Estimates for ideal, clean interfaces

Compound & Functional & Remark & Work of separation (WoS) [J/m²] \\
\hline
P42/mnm RuO2 (101)/P63/mmc CuScO2 (11-20) stack & surrogate r2SCAN+rVV10 & this method failed a lab check: work of separation & 1.14 \\
P63/mmc Pt2B(0001) on Fd-3m LaRu2(110) & surrogate r2SCAN+rVV10 & - & 3.66 \\
Pm-3m PdCu3 (100)/Fd-3m LaNi2 (100) stack & surrogate r2SCAN+rVV10 & - & 3.37 \\
Fd-3m MgCu2 (100)/P63/mmc Cr2AlC (0001) stack & surrogate r2SCAN+rVV10 & - & 3.54 \\